Neural-network predictions for real and hypothetical materials:

| Compound | Symmetry | Case | Functional | Remark | Result |
|---|---|---|---|---|---|
| NaNbO3 | Cmcm | - | ML-r²SCAN+rVV10 | - | energy of cohesion 6.04 eV per atom |
| Cl4 Er1 Li1 | P-1, #2 | - | ML-r²SCAN+rVV10 | 4f moments left out | magnetic moment per atom 0.000 μB per atom |
| Cr9 Fe6 In5 | Pmmm, #47 | V_In⁰ defect, under indium-rich conditions | ML-DFT (r2SCAN) | - | change in total magnetic moment 0.10 Bohr magnetons |
| Bi3 La10 Si6 Sr5 | I4/mcm, #140 | - | ML-DFT (r2SCAN) | - | predicted band gap with SOC 0.00 eV |